Machine-learning estimates, not calculations

crystal & functional & interface separation energy [J/m2] \\
\hline
I-42m Cu2ZnGeSe4(001) on P4/nmm TmOI(001) & surrogate r2SCAN+rVV10 & 0.4 \\
orthorhombic RuB$_{2}$ (001) deposited on cubic ScAs (100) & surrogate r2SCAN+rVV10 & 2.6 \\